Estimated by a model fitted to DFT

estimated r2SCAN+rVV10 predicts that P4/mmm MnPt(110) on R-3 SbI3(01-12) (remark: this method failed a lab check: work of separation) has a work of separation of 1.25 J/m². estimated r2SCAN+rVV10 gives Ni2B(110) covered by Sn(101) a work of separation of 3.34 J/m². estimated r2SCAN+rVV10 gives Pr2O2S(01-11) covered by AlAs(100) a work of separation of 1.03 J/m². estimated r2SCAN+rVV10 predicts that Ag(111) covered by VB2(10-12) has a work of separation of 2.41 J/m². estimated r2SCAN+rVV10 predicts that SiC(110) (F-43m) covered by BaBiO3(010) has a work of separation of 2.66 J/m². estimated r2SCAN+rVV10 gives Fd-3m LaPt2(110) on Pm-3m Sc3InN(110) a work of separation of 2.79 J/m². estimated r2SCAN+rVV10 gives CuRhO2(10-11) covered by NaF(100) a work of separation of 0.38 J/m². estimated r2SCAN+rVV10 gives AuZn(100) covered by MgB2(10-11) a work of separation of 2.44 J/m².